ML-r²SCAN predicts that the La-Fe-Al compound La2Fe3Al9 [C2/c, monoclinic] has a plasma frequency of 1.98 eV.

ML-r2SCAN+rVV10 gives RbLaTe2S3 [Cc, monoclinic] an electron effective mass of 0.47 electron masses.

ML-r2SCAN+rVV10 gives cubic Co(110) on top of tetragonal InGaSb2(100) [zincblende (110)] (remark: this method failed a lab check) a work of separation of 2.42 J/m².

ML-r²SCAN gives Y3Hf18C6N19 [Amm2, orthorhombic] a predicted band gap of 0.00 eV.

an ML model of a dielectric-dependent hybrid+SOC gives the KTa0.5Sb0.5O3/Ca0.5Pb0.5Hf0.25Ge0.75O3 heterojunction on a (001) LaAl0.5In0.5O3 substrate (remark: this method failed a lab check) a hole barrier from the first layer into the second of -1.40 eV.

ML-r2SCAN on a learned potential's paths gives N_i migration in antiperovskite Ca3SbN (path: the easiest) a migration barrier of 0.89 eV.

ML-r2SCAN with HSE06's shift predicts that amorphous Ge27Te44S29 (remark: a learned potential made the glass; this method failed a lab check) has a predicted Tauc gap of 0.83 eV.

ML-r²SCAN predicts that the Cu-Bi-Pd-Au compound CuBi2Pd3Au5 [P-1, triclinic] has a predicted band gap of 0.00 eV.

ML-r2SCAN with HSE06 band edges gives AlN(000-1) with a TiRh3 overlayer (remark: this method failed a lab check) an electron barrier of 2.43 eV.

ML-r2SCAN+rVV10 with HSE06 band edges predicts that a P monovacancy in C14H8Cu2P6O [C2/c, monoclinic] (remark: further charges may be stable) has a transition level above valence band (0/-1) of 1.27 eV.

ML-r²SCAN gives the manganese–platinum anti-site defect pair in Sc-Mn-Pt compound ScMnPt2 [P4/mmm, tetragonal] (charge: 0) an energy to exchange two nearby atoms of 1.21 eV.

ML-r²SCAN gives the Ca-Cu-Sn compound CaCu8Sn3 [P3m1, trigonal] a formation energy of -0.07 eV per atom.

ML-r²SCAN gives the amorphous SiO2/HfO2 interface modified by an oxide layer of 75 at.% Pb and 25 at.% Ag on a cation basis (remark: a learned potential made the glass; this method failed a lab check; the HfO2 is largely crystalline) a threshold shift of -0.926 V.

ML-r2SCAN with hybrid band edges predicts that a-Zr0.6Ta0.4O2.2/Ge (remark: a learned potential made the glass; this method failed a lab check) has an electron barrier of 1.92 eV.

an ML model of the study of adsorption in HSE06+D4 (starting from r2SCAN+rVV10's structures) gives a (100) slab of SrZnGa2S5 (strontium zinc gallium sulfide) [Pna2_1, orthorhombic] an adsorption energy of O by HSE06+D4 of 1.61 eV.

ML-r2SCAN+rVV10 gives tetragonal ZnSnSb2(110) on top of monoclinic ZrO2(110) (remark: this method failed a lab check) a work of separation of 0.64 J/m².

ML-r²SCAN predicts that a dilute Mo solute in W [Im-3m] has a heat of solution from its element of -0.11 eV.

an ML model of a learned potential predicts that a-As40Ga5Se42Te13 has a density of 4.58 g/cm³.

ML-r²SCAN predicts that GaAs(110) with a NbRh3 overlayer has an interface energy of 0.66 J/m².

ML-r2SCAN with HSE06's shift predicts that a-B0.67Si0.33OxNy (N/(N+O) = 0.21) (remark: a learned potential made the glass; this method failed a lab check) has a predicted Tauc gap of 5.58 eV.

ML-r²SCAN predicts that a-Zr0.95Nb0.05O2.025 (remark: a learned potential made the glass) has a static dielectric constant of 24.4.

ML-HSE06 predicts that CrZr2VN4 (chromium zirconium vanadium nitride) [P6_3/mmc, hexagonal] has a predicted band gap of 0.00 eV.

ML-r²SCAN gives the interface between crystalline NbZrC2 and a-Al2O3 (remark: a learned potential made the glass; this method failed a lab check) an effective work function of 3.92 eV.

ML-r2SCAN+rVV10 gives the (11-20) surface of MgZn4S5 [R3m] (from the bulk band edges) an ionization energy of 6.30 eV.